Please note that all values here are machine-learned estimates of the indicated method's results, not actual calculations or measurements. Some random noise has been added.

Property: pair stabilization energy (energy saved by combining two neutral defects into a neutral complex); system: the first-neighbour pair formed by substitutional Te and Br substituting for Ge in germanium; ML-predicted HSE06 value: 2.1 eV.
Using ML-predicted HSE06, we find that the binding energy (cost of moving the two defects far apart, all species neutral) for SiGe containing one Na atom in an interstitial position and the La_Si substitutional defect as nearest neighbours is 2.3 eV.
Modelling the dopant-decorated vacancy AlNV in germanium with ML-predicted HSE06, one finds that the total binding energy (fully separated minus clustered, neutral charge states throughout) is 2.6 eV.
Our ML-predicted HSE06 estimate of the neutral binding energy (referenced to the two isolated neutral defects, positive if pairing is favoured) for interstitial Sc immediately neighbouring Pd occupying one Si site in SiGe (F-43m) is about 1.6 eV.
The table lists the ML-predicted HSE06 pair binding energy for the nearest-neighbour configuration of C substituting for Ge and one Ta atom in an interstitial position in Ge (remark: all defects neutral) as 1.6 eV.
The value we adopt for the ML-predicted HSE06 neutral binding energy (referenced to the two isolated neutral defects, positive if pairing is favoured) of the 1NN complex of the Zr interstitial with Sb at a site normally held by Ge in Ge is 0.4 eV.
The ML-predicted HSE06 value of the pair binding energy for SiGe containing a single Ru interstitial and Sb occupying one Ge site as nearest neighbours (remark: all defects neutral) is 0.3 eV.
What does ML-predicted HSE06 give for the cumulative binding energy of the dopant-decorated vacancy S2SbV in germanium (remark: all defects neutral)? about 5.7 eV.
The predicted pair binding energy (energy of the isolated neutral defects minus that of the neutral pair) for interstitial Mn adjacent to the Mn interstitial in SiGe, using ML-predicted HSE06, is 1.47 eV.
In ML-predicted HSE06, the interstitial detachment energy (cost of moving the added interstitial far from the cluster, all species neutral) associated with germanium containing a single B interstitial attached to a vacant site bordered by two B in substitutional positions is 5.3 eV.
When substitutional O paired with a single Ta interstitial at nearest-neighbour distance in Ge (Fd-3m) (remark: all defects neutral) is treated with ML-predicted HSE06, the defect-defect binding energy is about 2.8 eV.
[ML-predicted HSE06] The interstitial binding energy (relative to the existing neutral cluster and a distant neutral interstitial, positive if bound) for Ge containing Al at an interstitial site attached to a vacancy whose nearest neighbours include two B is 5.93 eV.
Modelling vanadium occupying one Ge site and a single Hf interstitial on neighbouring sites in germanium (remark: all defects neutral) with ML-predicted HSE06, one finds that the pair binding energy is 1.7 eV.
With the ML-predicted HSE06 functional, the pairwise binding energy for a pair of adjacent defects in SiGe, ordered as zinc blende (the real alloy is random) comprising Mg substituting for Ge and the Fe_i defect (remark: all defects neutral) works out to about 2.1 eV.
